# Learned estimates of DFT results for known or invented materials (not calculations)

At the ML-r²SCAN level, intermetallic SrMg₂InZn (I4mm) shows an Im ε_inter at ħω = 5 eV of 3.03.
At the ML-r²SCAN level, intermetallic MgAu₂Ag₂ (P6₃/mmc) shows an Im ε_inter at ħω = 5 eV of 3.97.
At the ML-r²SCAN level, intermetallic La₂Pd₄GaBe (Pmm2) shows an Im ε_inter at ħω = 5 eV of 7.35.
At the ML-r²SCAN level, the strontium iridium arsenide SrIrAs (I4₁md) shows an Im ε_inter at ħω = 5 eV of 5.07.
According to ML-r²SCAN, Sr₈La₈Ga₁₆IrRu₇ (I-4c2) has an Im ε_inter at ħω = 5 eV of 6.13.
At the ML-r²SCAN level, the lanthanum nickel silicide La₂NiSi₁₀ (I4/mmm) shows an Im ε_inter at ħω = 5 eV of 9.9.
According to ML-r²SCAN, intermetallic MgTiIr₂ (P4/mmm) has an Im ε_inter at ħω = 5 eV of 13.0.
At the ML-r²SCAN level, RhMgSi (P4/nmm) shows an Im ε_inter at ħω = 5 eV of 7.26.